# A fitted model's guesses for materials that may not exist (not first-principles results)

Calculations on a (110)-oriented surface of epsilon-Co (P4₁32) with ML-r²SCAN+rVV10 yield a work function of 4.6 eV.
Calculations on trigonal intermetallic Sc₆Ni₄Pd₅Au₉ (P3m1) with ML-r2SCAN yield a predicted band gap of 0.0 eV.
With ML-r2SCAN, we obtain for the (100) surface of Na2DyReO6 (Fm-3m) (remark: 4f levels left out) an ionization energy of 5.0 eV.
With ML-r²SCAN+rVV10, we obtain for F-43m SiC(110) on Fm-3m GeTe(100) (remark: this method failed a lab check) a work of separation of 1.7 J/m².